Machine-learning estimates, not calculations

When the Sc-on-Al substitution as a nearest neighbour of one Na atom in place of a host Al atom in α-Al2O3 is calculated with ML-predicted HSE06 (remark: shallow levels aren't counted), the transition level above valence band (+1/0) is 0.63 eV.